| Formula | Symmetry | Functional | Predicted band gap [eV] |
|---|---|---|---|
| hexagonal TiNi2Si | P6_3/mmc | ML-HSE06 hybrid DFT | 0.00 |
| tetragonal FeCaN | P4/mmm | ML-HSE06 hybrid DFT | 0.00 |
| FrVCl3 | P63/mmc | ML-HSE06 hybrid DFT | 4.40 |
| monoclinic C6H16Cl2B2Pd | Cc | ML-HSE06 hybrid DFT | 3.94 |
| orthorhombic Pa3InN6 | Cmc2_1 | ML-HSE06 hybrid DFT | 2.65 |
| monoclinic RhSc2GeB | C2/m | ML-HSE06 hybrid DFT | 0.00 |
| orthorhombic Sn3PdO8 | Cmmm | ML-HSE06 hybrid DFT | 2.44 |
| orthorhombic Cs3CuPO4Te | Pmc2_1 | ML-HSE06 hybrid DFT | 2.05 |
| monoclinic PdSr3Sb2 | C2/c | ML-HSE06 hybrid DFT | 0.71 |
| triclinic GaZn15Cd15KTe32 | P1 | ML-HSEsol | 1.66 |
| orthorhombic TaCoSe4 | Pmn2_1 | ML-HSE06 hybrid DFT | 0.00 |
| cubic Pd2Pa2BaS8 | I23 | ML-HSE06 hybrid DFT | 1.95 |
| monoclinic FeSbSe4 | P2/m | ML-HSE06 hybrid DFT | 0.00 |
| monoclinic Rb2TeS4 | C2/m | ML-HSE06 hybrid DFT | 2.21 |
| K3IBrCl | P21/m | ML-HSE06 hybrid DFT | 5.04 |
| monoclinic CsSSe3 | C2/c | ML-HSE06 hybrid DFT | 1.94 |
| rhombohedral TaAgO3 | R3c | ML-DD-RSH-CAM with spin-orbit coupling | 4.28 |
| orthorhombic Ti2Ag2O5 | Fmmm | ML-HSE06 hybrid DFT | 2.71 |
| orthorhombic PdTi2O6 | Pbcn | ML-DD-r²SCANH with spin-orbit coupling | 2.59 |
| triclinic Mo7O2S28 | P1 | ML-HSE06+D3 | 2.24 |
| triclinic Ag2AsBrO4F4 | P-1 | ML-HSE06 hybrid DFT | 1.97 |
| monoclinic CsInCl4·2H2O | C2/c | ML-HSE06 hybrid DFT | 5.22 |
| AgSb2 | P21/c | ML-HSE06 hybrid DFT | 0.51 |
| monoclinic C10H12CdN2O8S2 | P2_1/c | ML-HSE06 hybrid DFT | 4.53 |